Rough figures, taken from calculations and perturbed at random

alpha-GaN, substitutional Be on the Ga site and the Be_i defect on neighbouring sites / approximate HSE06 / complex binding energy with E_F at the conduction band's bottom: 1.79 eV
4H-SiC, nearest-neighbour configuration of Mg on the Si sublattice and Ti occupying one Si site / approximate HSE06 / E_B (neutral): 0.47 eV